Output of a DFT surrogate for real and hypothetical materials (not first-principles results).

nickel titanium oxide (R-3, No. 148); ML-HSE06, on the structure from r²SCAN+U; electronic permittivity 5.10
TiAg5Hg (P2/m, No. 10); ML-DFT-r2SCAN; bulk modulus 102 GPa
ferrous orthosilicate (Fddd, No. 70); ML-DFT-r2SCAN; static dielectric constant 11.5
CuSbS2 (001) [Pnma] with a Nb (100) [Im-3m] overlayer; ML-r²SCAN+rVV10 with HSE06 band edges (remark: this method failed a lab check); electron barrier 0.73 eV
amorphous As0.43Te0.39Sb0.18; ML-r²SCAN+D3 (remark: a learned potential made the glass); formation energy 0.09 eV/atom
NiW3/amorphous HfSiO4; ML-DFT-r2SCAN (remark: a learned potential made the glass; this method failed a lab check); effective work function 4.33 eV
amorphous S0.53Se0.31Si0.16; ML-r²SCAN+rVV10 (remark: a learned potential made the glass); formation energy -0.21 eV/atom
ScInSbAs (P21/m, No. 11); ML-r²SCAN+rVV10; formation energy -0.70 eV per atom
NaCdCrF6 (P-31c, No. 163); ML-DFT-HSE06; formation energy -2.80 eV per atom
LaGaTe3 (Pnma, No. 62); ML-r²SCAN+rVV10 (remark: without LO-TO splitting); highest zone-center phonon frequency 221 cm⁻¹
Na0.5K0.5NbO3/BiScO3 interface on a (001) GdScO3 substrate; an ML model of a dielectric-dependent hybrid + SOC (remark: this method failed a lab check); hole barrier from the first layer into the second -0.74 eV
Ba2Cu2NpSe5 (P1, No. 1); ML-r²SCAN+rVV10; bulk modulus 49.7 GPa